Learned estimates of DFT results for known or invented materials:

Compound	Method	Remark	ΔE_f [eV/atom]
amorphous Hf68Si19Lu13 oxide	ML-r²SCAN+rVV10	a learned potential made the glass	-3.6
non-crystalline Hf14Ge36Se50	ML-r²SCAN+rVV10	a learned potential made the glass	-0.5
non-crystalline 38.9Lu2O3·41.7MgO·19.4ZnO	ML-r²SCAN+rVV10	a learned potential made the glass	-3.2
amorphous Al73N27 at 2.633 g/cm³	ML-r²SCAN+rVV10	a learned potential made the glass	-0.5
amorphous Hf55Ti18Si14Zr13 oxide	ML-r²SCAN+rVV10	a learned potential made the glass	-3.5
non-crystalline 90.1TeO2·7.7Nb2O5·2.2Y2O3	ML-r²SCAN+rVV10	a learned potential made the glass	-1.5
non-crystalline 84TiO2·16SiO2	ML-r²SCAN+rVV10	a learned potential made the glass	-3.2
a-Fe70Zr16Co14	ML-r²SCAN	a learned potential made the glass	0.0
amorphous Al54Zn46 oxide	ML-r²SCAN+rVV10	a learned potential made the glass	-2.5
a-Al61Zr16Co8P15	ML-r²SCAN	a learned potential made the glass	-0.4
non-crystalline Si0.43Y0.34Al0.23O1.401N0.209	ML-r²SCAN+rVV10	a learned potential made the glass	-3.1
non-crystalline 56ZrO2·44GeO2	ML-r²SCAN+rVV10	a learned potential made the glass	-2.8
non-crystalline Al0.75La0.14B0.11O0.782N0.479	ML-r²SCAN+rVV10	a learned potential made the glass	-2.5
non-crystalline 30.5Y2O3·58.2ZrO2·11.3Bi2O3	ML-r²SCAN+rVV10	a learned potential made the glass	-3.4
amorphous Hf32Co26Zr26Si16 oxynitride with 9% N	ML-r²SCAN+rVV10	a learned potential made the glass	-3.0
non-crystalline 92.3B2O3·7.7MgO	ML-r²SCAN+rVV10	a learned potential made the glass	-2.6